Estimated by a model fitted to DFT

## R-3 BiI3(01-12) on F-43m ZnS(110)
ML-r2SCAN+rVV10 results
ideal work of separation: 0.23 J/m2

## LiTl(100) (Pm-3m)/TiAl3(101) (I4/mmm) interface
ML-r2SCAN+rVV10 results
ideal work of separation: 1.89 J/m2

## CuAlS2(110) (I-42d)/RbCaF3(110) (Pm-3m) interface
ML-r2SCAN+rVV10 results
ideal work of separation: 1 J/m2

## WB(112) (I41/amd)/ZrAl3(001) (I4/mmm) interface
ML-r2SCAN+rVV10 results
ideal work of separation: 3.63 J/m2

## ZnTiO3(10-14) (R-3)/TiNiSn(110) (F-43m) interface
ML-r2SCAN+rVV10 results
ideal work of separation: 1.61 J/m2

## Ni2B(101) (I4/mcm)/NbPd3(001) (I4/mmm) interface
ML-r2SCAN+rVV10 results
ideal work of separation: 4.48 J/m2

## Cmcm CrB(010) on Fm-3m Co2FeAl(110)
ML-r2SCAN+rVV10 results
ideal work of separation: 4.78 J/m2

## MnAl(201) (P4/mmm)/B6O(01-12) (R-3m) interface
ML-r2SCAN+rVV10 results
remark: this method failed a lab check: work of separation
ideal work of separation: 2.92 J/m2

## Pm-3m BaMoO3(100) on P42/mnm Ti2N(111)
ML-r2SCAN+rVV10 results
ideal work of separation: 3.95 J/m2

## Zr5Al3C(10-10) (P63/mcm)/Li2O(111) (Fm-3m) interface
ML-r2SCAN+rVV10 results
remark: this method failed a lab check: work of separation
ideal work of separation: 0.69 J/m2

## Ra(110) (Im-3m)/CuMnAs(001) (P4/nmm) interface
ML-r2SCAN+rVV10 results
ideal work of separation: 1.87 J/m2

## Fm-3m PbSe(110) on Pnma SrCaGe(100)
ML-r2SCAN+rVV10 results
ideal work of separation: 1.08 J/m2

## SnO2(101) (P42/mnm)/Bi2MgO6(101) (P42/mnm) interface
ML-r2SCAN+rVV10 results
ideal work of separation: 1.89 J/m2

## PrHg(100) (Pm-3m)/TiO2(112) (I41/amd) interface
ML-r2SCAN+rVV10 results
remark: this method failed a lab check: work of separation
ideal work of separation: 2.5 J/m2

## Pt2Ge3(100) (Pnma)/HfTe5(010) (Cmcm) interface
ML-r2SCAN+rVV10 results
ideal work of separation: 0.77 J/m2

## Al3Sc(111) bonded to TiC(001)
ML-r2SCAN+rVV10 results
remark: this method has passed no lab check, and failed one on pairs that react
ideal work of separation: 2.26 J/m2